A fitted model's guesses for possibly hypothetical materials

| crystal | space group | functional | strongest infrared line's intensity [km/mol] |
|---|---|---|---|
| NiK$_2$F$_4$ | #128 | ML-r2SCAN | 332 |
| HgYCsSe$_3$ | #63 | ML-r2SCAN+rVV10 and r2SCAN | 373 |
| SnIn$_2$As$_2$Se | #174 | ML-r2SCAN+U and HSE06 | 470 |
| Ca2LaGaTe5 | Cmc21 | ML-r2SCAN | 493 |
| Be$_2$SmH$_7$ | #92 | ML-r2SCAN | 3541 |
| NbScCu$_2$Se$_2$S$_2$ | #5 | ML-r2SCAN | 478 |
| Cs3Y2ZnCr2O10 | Cm | ML-r2SCAN+U and HSE06 | 2036 |
| HgBPS | #160 | ML-r2SCAN | 810 |
| AgBS$_2$ | #2 | ML-r2SCAN+rVV10 and r2SCAN | 838 |
| Ba$_7$ZrB$_6$O$_{18}$ | #198 | ML-r2SCAN | 6655 |
| Hg$_2$Zn$_3$Sr$_2$Sb$_2$SeO$_3$ | #7 | ML-r2SCAN+rVV10 and r2SCAN | 1241 |
| Ga8SiO14 | Pmc21 | ML-r2SCAN | 1594 |
| Ba$_3$Se$_4$O$_{11}$ | #5 | ML-r2SCAN | 1323 |
| ScSbS4 | C2/m | ML-r2SCAN+rVV10 and r2SCAN | 1107 |
| Al$_3$AgP$_2$Te$_2$ | #115 | ML-r2SCAN+rVV10 and r2SCAN | 1414 |
| W$_3$P$_2$O$_8$ | #14 | ML-r2SCAN+U and PBEsol+U | 2327 |